Machine-learning estimates, not calculations

ML-predicted HSE predicts that Hf on La's site next to Hf on La's site in hexagonal La2O3 in P-3m1 (remark: shallow levels aren't counted) has a transition level above valence band (+2/0) of 4.78 eV. ML-predicted HSE gives a tin substitutional on silicon next to a tin substitutional on silicon in low quartz (silicon(IV) oxide) (remark: shallow levels aren't counted) a transition level below conduction band (-1/-2) of 1.09 eV. ML-HSE gives a native silicon interstitial next to substitutional phosphorus in c-elemental silicon (remark: shallow levels aren't counted) a transition level above valence band (+1/0) of 0.44 eV. ML-estimated HSE gives vanadium migration by the interstitial mechanism in ZnS in F-43m (zinc-blende, charge +1) a migration barrier of 1.03 eV. estimated r²SCAN gives migration of the gold interstitial in β-gallium sesquioxide in C2/m (1- charge state) a migration barrier of 0.77 eV. ML-predicted r²SCAN gives vanadium migration by the interstitial mechanism in Ge in Fd-3m (diamond-cubic, charge 0) a migration barrier of 0.94 eV. estimated HSE predicts that chromium in an interstitial position next to an iron substitutional on aluminum in alpha-aluminum(III) oxide has a binding energy (positive if they attract) (between neutral defects) of 2.52 eV. surrogate HSE gives chromium in an interstitial position next to an yttrium substitutional on hafnium in monoclinic hafnium(IV) oxide a binding energy (positive if they attract) (Y_Hf(-1) + Cr_i(+2) → Y_Hf–Cr_i(+1)) of 0.71 eV. ML-predicted r²SCAN gives vacancy-mediated titanium diffusion on the silicon sublattice in 4H-carborundum in P6₃mc (1- charge state) a migration barrier of 4.12 eV. estimated r²SCAN predicts that migration of the molybdenum interstitial in zinc-blende ZnSe in F4̄3m (neutral charge state) has a migration barrier of 1.07 eV. ML-estimated HSE predicts that Ba on Y's site next to Si on Y's site in cubic Y2O3 in Ia-3 has a binding energy (positive if they attract) (Ba_Y(0) + Si_Y(+1) → Ba_Y–Si_Y(+1)) of 1.06 eV. ML-HSE gives a vacancy of O next to interstitial Cl in cubic Sc2O3 in Ia-3 (remark: shallow levels aren't counted) a transition level above valence band (-1/-2) of 5.66 eV. ML-estimated HSE gives Br on O's site next to interstitial H in rutile GeO2 in P42/mnm a binding energy (positive if they attract) (Fermi level at the valence band's top) of -0.39 eV. ML-HSE gives a vacancy of W next to interstitial Li in 2H-WSe2 in P63/mmc a binding energy (positive if they attract) (v_W(-3) + Li_i(+1) → v_W–Li_i(-2)) of 1.69 eV. ML-predicted HSE gives Ga migration by the interstitial mechanism in In2O3 in Ia-3 (bixbyite, charge +1) a migration barrier of 0.98 eV. ML-HSE gives Ba on Ga's site next to In on Ga's site in wurtzite GaN in P63mc a binding energy (positive if they attract) (Ba_Ga(+1) + In_Ga(0) → Ba_Ga–In_Ga(+1)) of 0.05 eV.